Approximate values from a learned model for real and hypothetical materials:

[ML-DFT-r2SCAN] Fe2Al4CuEu (P4/mmm) (remark: probably metallic, and in good metals electrons carry most of the heat): glass limit of κ_lat = 1.02 W/(m·K)
[ML-DFT-r2SCAN] Cu2O(SeO3) (P213): glass limit of κ_lat = 0.96 W/(m·K)
[ML-DFT-r2SCAN] Al2MgSr2S6 (C2/m): glass limit of κ_lat = 0.775 W/(m·K)
[ML-DFT-r2SCAN] GaPtLa2 (P-3c1) (remark: probably metallic, and in good metals electrons carry most of the heat): glass limit of κ_lat = 0.373 W/(m·K)
[ML-r²SCAN+rVV10] NbTaNTe2 (P3m1) (remark: probably metallic, and in good metals electrons carry most of the heat): glass limit of κ_lat = 0.534 W/(m·K)
[ML-DFT-r2SCAN] Cu2Mg2ScBa (P-3m1) (remark: probably metallic, and in good metals electrons carry most of the heat): glass limit of κ_lat = 0.493 W/(m·K)
[ML-r²SCAN+U] In3Cr2Sn(PO4)6 (P1): glass limit of κ_lat = 1.35 W/(m·K)
[ML-r²SCAN+rVV10] FeGaRbKCl8 (P4/mmm): glass limit of κ_lat = 0.449 W/(m·K)
[ML-DFT-r2SCAN] Zn3Hf (I4/mmm) (remark: probably metallic, and in good metals electrons carry most of the heat): glass limit of κ_lat = 0.761 W/(m·K)
[ML-DFT-r2SCAN] ZrTi3C2P2 (P3m1) (remark: probably metallic, and in good metals electrons carry most of the heat): glass limit of κ_lat = 1.84 W/(m·K)
[ML-DFT-r2SCAN] Ca2HfCuGe4Pd2Pt9 (P-4m2) (remark: probably metallic, and in good metals electrons carry most of the heat): glass limit of κ_lat = 0.667 W/(m·K)
[ML-DFT-r2SCAN] ZrNiGe (Pnma) (remark: probably metallic, and in good metals electrons carry most of the heat): glass limit of κ_lat = 1.15 W/(m·K)
[ML-DFT-r2SCAN] Sr2PtCu3 (R-3m) (remark: probably metallic, and in good metals electrons carry most of the heat): glass limit of κ_lat = 0.577 W/(m·K)
[ML-DFT-r2SCAN] Fe2NiIrGa4 (R-3m) (remark: probably metallic, and in good metals electrons carry most of the heat): glass limit of κ_lat = 0.98 W/(m·K)
[ML-r²SCAN+rVV10] InPbS2Br (P2_1/m): glass limit of κ_lat = 0.390 W/(m·K)
[ML-DFT-r2SCAN] Zn3AgPa2 (P4/mmm) (remark: probably metallic, and in good metals electrons carry most of the heat): glass limit of κ_lat = 0.587 W/(m·K)